Machine-learning estimates, not calculations

Crystal	System	Method	Result
4H-SiC	B on Si's site next to Se on C's site	ML-HSE06	charge-conserving binding energy for B_Si(-1) + Se_C(+2) → B_Si–Se_C(+1) 2.21 eV
monoclinic HfO2	Lu atom occupying a Hf site beside a Cu atom occupying a Hf site	estimated HSE06	binding energy with the Fermi level at the host's own trapped hole's level 0.77 eV
corundum (Al2O3)	Re substituting for Al paired with a single Br atom replacing O at nearest-neighbour distance	ML-HSE06	fixed-charge binding energy (q = 0) 1.27 eV
wurtzite AlN	Sc at a site normally held by Al adjacent to the Cl_i defect	ML-estimated HSE06	binding energy (positive if they attract) (Fermi level at the valence band's top) 0.43 eV